Machine-learned estimates follow: all values approximate what the named method would give, and none is a calculation or measurement. Some random noise has been added.

For the best-site segregation energy for Se at a site normally held by Si at the junction of Zn and Si(110) (remark: an idealized interface), the ML-predicted r2SCAN value is -2.3 eV.
Here the binding energy (drop in energy from two distant neutral defects to one neutral pair) for a single Nb interstitial as a nearest neighbour of an extra Ag atom between lattice sites in CdTe is given by ML-predicted HSE06 as 0.6 eV.
Using ML-predicted r2SCAN, we find that the best-site segregation energy for substitutional B at the interface of V5Si3 (relaxed from COD 1539602) on SiGe(001) (remark: an idealized interface) is about -1.8 eV.
Method: ML-predicted HSE06; property: defect-defect binding energy; structure: one Cu atom in an interstitial position adjacent to a single Fe atom replacing Si in SiGe, ordered as zinc blende (the real alloy is random) (remark: all defects neutral); value: about 1.9 eV.
